However they are worded, all statements below give machine-learned estimates of the named method's results, not calculations or measurements. Some random noise has been added.

The best-site segregation energy for the NbGe2 (CrSi2 type)/Si(110) heterointerface hosting Sb at a site normally held by Si (remark: an idealized interface), according to estimated r2SCAN, is -1.14 eV.
In the estimated r2SCAN description of the Ru(0001)/baddeleyite-type ZrO2(-111) boundary decorated with 2.3 atoms of Zr per square nanometre (remark: not checked against measurements), the interfacial work of separation is 1.1 J/m².
Entry for a complex of Sb substituting for Ga and an interstitial Al atom at nearest-neighbour separation in zinc-blende GaAs (remark: all defects neutral): estimated HSE06 pairwise binding energy = 0.69 eV.
The estimated HSE06 result for the binding energy (energy released when two neutral defects form a neutral pair) of a defect pair in SiGe, ordered as zinc blende (the real alloy is random) with substitutional Pd on the Ge site next to the Ag_Ge substitutional defect is 0.0 eV.
Property: association energy (energy released on pairing, with all species neutral); system: substitutional Mo on the Al site next to a single Al vacancy in zinc-blende AlAs; estimated HSE06 value: 1.2 eV.
For one Sn atom in place of a host Ga atom and one S atom in an interstitial position in adjacent positions in the GaSb lattice, the pair binding energy (neutral charge states, negative if unbound) expected from estimated HSE06 is 0.7 eV.
Turning to the complex formed when an interstitial Zn atom joins a vacant site bordered by three S in substitutional positions in silicon, the estimated HSE06 capture energy (drop in energy on adding one neutral interstitial to the neutral cluster) amounts to 2.6 eV.
The predicted trapping energy (energy released when the neutral cluster binds one more neutral interstitial) for germanium containing interstitial Hf attached to a complex of one vacancy and four Mg on adjoining lattice sites, using estimated HSE06, is about 1.8 eV.
Our estimated HSE06 estimate of the trapping energy (energy released when the neutral cluster binds one more neutral interstitial) for the defect in Si made by adding one O atom in an interstitial position to a complex of one vacancy and one In on adjoining lattice sites is 2.0 eV.
According to estimated HSE06, the neutral complex binding energy for one Sc atom in an interstitial position paired with a single C atom replacing Si at nearest-neighbour distance in Si (Fd-3m) equals about 0.7 eV.
